Approximate values: calculated results with some random noise added.

For diffusion of interstitial H in Ga1 P1 (+1 charge state), the approximate HSE06 hybrid DFT migration barrier (in all three dimensions) is about 0.8 eV.
The entry for a monoclinic As2Te3(001)/rhombohedral RbSmO2(0001) junction (remark: 4f levels left out) records the approximate r²SCAN+rVV10 with HSE06 band edges conduction offset (film less substrate) as about -3.74 eV.
For monoclinic V2O5(001) on a trigonal Li2CeP2(0001) substrate, the work of separation at the approximate r²SCAN+rVV10 level of theory is 1.20 J/m².
The binding energy (positive if they attract) (between neutral defects) for the Cl-H pair (Cl_S–H_i) in 2H-MoS2, according to approximate HSE06 hybrid DFT, is about 0.50 eV.
For C in place of Ge or Si at the interface of Ge on Si(001) (1.69×10¹⁴ per cm²), we find the approximate HSE06 hybrid DFT shift of the band offsets (Ge less Si) to be -0.01 eV.
Applied to a trigonal MgBe2N2(0001)/tetragonal YPO4(110) junction, approximate r²SCAN+rVV10 with HSE06 band edges gives the conduction offset (film less substrate) as about 1.06 eV.
The approximate HSE06 hybrid DFT data give the segregation energy (from the interior of Al0.25Ga0.75N) for O substituting for N at the Al0.25Ga0.75N/GaN(0001) heterointerface (2.85×10¹⁴/cm²) as about -0.02 eV.
In approximate r2SCAN meta-GGA, the activation energy of diffusion associated with the Mn–vacancy pair moving on the Cu sublattice in Cu is 1.87 eV.
Using approximate HSE06 hybrid DFT, we find that the migration barrier (in all three dimensions) for diffusion of interstitial S in Al1 As1 (-2 charge state) is about 1.20 eV.
We report the approximate HSE06 hybrid DFT binding energy (positive if they attract) (between neutral defects) for Al on Ga's site next to interstitial N in wurtzite GaN (P63mc) as -0.05 eV.
Approximate r²SCAN+rVV10 with HSE06 band edges predicts the hole barrier from the lower sheet into the upper for a PdSe2/PtSSe van der Waals heterostructure (remark: this method failed a lab check: barrier for holes) to be 0.12 eV.
The entry for diffusion of interstitial As in O2 Sn1 (#136, rutile, +5 charge state) records the approximate r2SCAN meta-GGA migration barrier (along [0 0 1]) as about 0.46 eV.
For the top of the highest hop in which the guest moves of Sn migration by the vacancy mechanism in ZnTe (F-43m, zinc-blende, on Zn's site, paired with a vacancy of Zn, charge 0), approximate r2SCAN meta-GGA yields 0.78 eV.
Using approximate HSE06 hybrid DFT, we find that the binding energy (positive if they attract) (between neutral defects) for In on Hf's site next to a vacancy of O in monoclinic HfO2 (P21/c) is 4.5 eV.
The approximate r²SCAN+rVV10 with HSE06 band edges functional places the hole barrier from the lower sheet into the upper for CdI2 on BiI3 (remark: this method failed a lab check: barrier for holes) at about 0.41 eV.
